Wherever a method is named below, the value is a machine-learned estimate of what it would give, not a calculation or measurement. Some random noise has been added.

The estimated HSE06 functional places the binding energy of the complex (neutral pair from neutral constituents, positive = bound) for the Ni–vacancy complex (NiSi–VSi) in zinc-blende SiGe (an ordered alloy) at 0.4 eV.
Based on estimated HSE06, the E_bind for neutral pair from neutral constituents (positive if bound) for a Mo–Cl defect pair (Mo_{i}–Cl_{C}) in zinc-blende carborundum is estimated at 2.1 eV.
System: an overlayer of Rh (001) on B-ended NbB2 (0001) (aluminium diboride structure) with a sheet density of 6.9e14 phosphorus atoms per cm² at the buried interface (remark: this method has passed no lab check, and failed one on pairs that react); functional: estimated r2SCAN+rVV10; relaxed work of separation: about 1.4 J/m^2.
Turning to a nitrogen interstitial neighboring a gallium dopant on a tin site (N_i–Ga_Sn) in cassiterite (SnO2), the estimated HSE06 binding energy (positive if they attract) (between neutral defects) amounts to about 1.6 eV.
Checked the estimated r2SCAN bulk-to-interface segregation energy for carbon on a host lattice site at the interface of Si (111) with an overlayer of WGe2 (MoSi2 type) (remark: an idealized interface) and got -0.4 eV.
What does estimated HSE06 give for the complex binding energy (energy cost of separating the pair) for neutral defects of Cr on Ti's site next to Nb on Ti's site in rutile TiO2 (P42/mnm)? 2.42 eV.
Going by estimated HSE06, the binding energy (positive if they attract) (between neutral defects) for a substitutional As dopant paired with Fe in an interstitial position in diamond-cubic germanium should be about 0.82 eV.
As for Y on Ge's site next to interstitial H in zinc-blende SiGe (F-43m, an ordered alloy), the complex binding energy (neutral pair from neutral constituents, isolated defects minus complex) with estimated HSE06 comes out at 2.1 eV.
With exchange and correlation described by estimated HSE06, the total binding energy for the ZnCV cluster in germanium (Ge) (remark: all defects neutral) is about 1.03 eV.
This section concerns Ag on Si's site next to N on Si's site in diamond cubic Si (Fd-3m), whose binding energy (positive if they attract) (between neutral defects) in estimated HSE06 is 2.39 eV.
Our estimated HSE06 estimate of the binding energy for neutral defects (isolated defects minus complex) for a pair made of a Na interstitial defect and a Ta interstitial defect (Na(i)–Ta(i)) in silicon-I is 1.1 eV.
In this work, the interface segregation energy (lowest-energy interface site minus semiconductor bulk site) for one zinc atom in place of a host Si atom at the interface that SiGe (110) forms with V3Si (A15) (remark: an idealized interface) at the estimated r2SCAN level is about -0.87 eV.
